Estimates for ideal, clean interfaces

According to estimated r²SCAN+rVV10, Fm-3m Au(111) on P4/mmm TiAl(101) has a separation work of 3.35 J m-2.
At the estimated r²SCAN+rVV10 level, a NaN3(01-12) [R-3m]/Cu2WS4(001) [I-42m] stack shows a separation work of 0.24 J m-2.
According to estimated r²SCAN+rVV10, a SiO2(100) [P4_12_12]/InAs(110) [F-43m] stack has a separation work of 1.36 J m-2.
According to estimated r²SCAN+rVV10, P-6m2 MoC(10-10) on Fd-3m Ti2C(100) has a separation work of 4.55 J m-2.
At the estimated r²SCAN+rVV10 level, a Cu(111) [Fm-3m]/Cu2SnTe3(010) [Imm2] stack shows a separation work of 1.31 J m-2.
According to estimated r²SCAN+rVV10, Fe(110) deposited on AlN(11−20) (wurtzite structure) (remark: this method failed its lab check) has an ideal work of separation (W_sep) of 2.57 J m-2.
At the estimated r²SCAN+rVV10 level, an YSi2(11-20) [P6/mmm]/Zr5Ge3(0001) [P6_3/mcm] stack shows a separation work of 2.73 J m-2.
At the estimated r²SCAN+rVV10 level, a WSi2(101) [I4/mmm]/TbZn(110) [Pm-3m] stack shows a separation work of 3.06 J m-2.
At the estimated r²SCAN+rVV10 level, Pmmn Cu3Sn(021) on P63/mmc Nb4AlC3(0001) shows a separation work of 3.58 J m-2.
At the estimated r²SCAN+rVV10 level, Fddd TiGe2(010) on P63/mmc Tc(10-10) shows a separation work of 3.9 J m-2.
At the estimated r²SCAN+rVV10 level, Zn(0001) deposited on C(0001) (graphite structure) (remark: this method failed its lab check) shows an ideal work of separation (W_sep) of 0.31 J m-2.
At the estimated r²SCAN+rVV10 level, a NiAs(10-10) [P6_3/mmc]/CaSb2O6(10-11) [P-31m] stack (remark: this method failed a lab check: work of separation) shows a separation work of 0.85 J m-2.
At the estimated r²SCAN+rVV10 level, an YB6(110) [Pm-3m]/BaTiO3(210) [P4mm] stack (remark: this method failed a lab check: work of separation) shows a separation work of 1.94 J m-2.
According to estimated r²SCAN+rVV10, P4/mmm CuAu(110) on F-43m ZnSe(111)A (remark: this method failed a lab check: work of separation) has a separation work of 1.2 J m-2.
According to estimated r²SCAN+rVV10, P63/mcm Ti5Si3(10-11) on Fd-3m LaRh2(110) has a separation work of 4.13 J m-2.
At the estimated r²SCAN+rVV10 level, a Ti5Si4(001) [P4_12_12]/TaAs2(20-1) [C2/m] stack shows a separation work of 2.64 J m-2.